Surrogate-model predictions

sinoite (N2OSi2), N_O-V_N pair
functional: ML-HSE06
binding energy (positive if they attract) (N_O(-1) + v_N(+1) → N_O–v_N(0)): 1.34 eV